Machine-learning estimates, not calculations

When a complex of interstitial Fe and a Li_i interstitial in wurtzite BeO (P63mc) is calculated with ML-HSE06 (remark: shallow levels aren't counted), the transition level above valence band (+4/+3) is 1 eV.